Rough figures, taken from calculations and perturbed at random

* 4H-SiC (space group P63mc), As on Si's site next to interstitial F: approximate DFT-HSE06 E_bind (positive if bound) for neutral pair from neutral constituents 3.36 eV
* HfO2 (hafnium oxide) (space group P2_1/c, no. 14), interstitial Mo diffusion, monoclinic, q = +2, unpaired electrons: 2: approximate DFT-r2SCAN energy barrier for migration along [1 0 1] 3.02 eV
* h-boron nitride, Be–O defect pair (Be_B–O_N): approximate DFT-HSE06 (remark: at or just beyond a band edge in HSE06) (−/0) acceptor level below the conduction band 0.17 eV
* wurtzite aluminum nitride (space group P6_3mc, no. 186), Be–vacancy defect pair (Be_Al–V_Al): approximate DFT-HSE06 (remark: Be_Al–v_Al can rearrange into a lower defect) (3−/2−) triple acceptor level above the valence band 3.15 eV
* α-alumina (space group R-3c, no. 167), C–La defect pair (C_O–La_Al): approximate DFT-HSE06 E_bind (positive if bound) for C_O′ + La_Al^{×} ⇌ (C_O-La_Al)′ 0.16 eV
* diamond cubic silicon (space group Fd-3m, no. 227), Sb–N defect pair (Sb_Si–N_i): approximate DFT-HSE06 E_bind (positive if bound) for neutral pair from neutral constituents 0.76 eV
* monoclinic ZrO2 (space group P21/c), Ga on Zr's site next to Ti on Zr's site: approximate DFT-HSE06 E_bind (positive if bound) for Ga_Zr′ + Ti_Zr′′ ⇌ (Ga_Zr-Ti_Zr)′′′ -0.26 eV
* GaN (gallium nitride) (space group P6_3mc, no. 186), vacancy-mediated Ti diffusion on the Ga sublattice, wurtzite, q = -2: approximate DFT-r2SCAN E_mig within the (0 0 1) plane 2.73 eV